Calculated results with some random noise added

crystal  space group  case  functional  remark  result
zinc-blende indium monophosphide  -  C_P–V_In pair  approximate HSE06  C_P–v_In(0) can rearrange into a lower defect; C_P–v_In can rearrange into a lower defect; v_In(0) can rearrange into a lower defect; the host may rearrange around v_In(0); v_In can rearrange into a lower defect  binding energy (positive if they attract) (C_P(-1) + v_In(0) + h⁺ → C_P–v_In(0)) 2.02 eV
wurtzite GaN  P63mc  C on N's site next to a vacancy of N  approximate HSE06  -  binding energy (positive if they attract) (Fermi level at mid-gap) 0.75 eV
rutile GeO2  P42/mnm  F on O's site next to a vacancy of Ge  approximate HSE06  F_O–v_Ge can rearrange into a lower defect; v_Ge(-4) may not be converged; v_Ge can rearrange into a lower defect  binding energy (positive if they attract) (F_O(+1) + v_Ge(-4) → F_O–v_Ge(-3)) 2.37 eV
4H-carborundum  P63mc  Cl_C–N_C pair  approximate HSE06  -  binding energy (positive if they attract) (Cl_C(-1) + N_C(+1) → Cl_C–N_C(0)) 0.65 eV
zinc-blende boron nitride  -  Be_B–C_N pair  approximate HSE06  -  binding energy (positive if they attract) (between neutral defects) 1.69 eV
hafnon (hafnium(IV) silicate)  -  Al_Si–Al_Si pair  approximate HSE06  -  binding energy (positive if they attract) (Al_Si(-1) + Al_Si(-1) → Al_Si–Al_Si(-2)) -0.26 eV
monoclinic HfO2  P21/c  Ba on Hf's site next to W on Hf's site  approximate HSE06  the host may rearrange around Ba_Hf–W_Hf(+3); the host may rearrange around Ba_Hf(+1); a lower state of Ba_Hf(+1) may be missing  binding energy (positive if they attract) (Ba_Hf(+1) + W_Hf(+2) → Ba_Hf–W_Hf(+3)) -0.43 eV
bixbyite yttrium sesquioxide  -  O_i–O_i pair  approximate HSE06  -  binding energy (positive if they attract) (Fermi level at the host's own trapped hole's level) -1.05 eV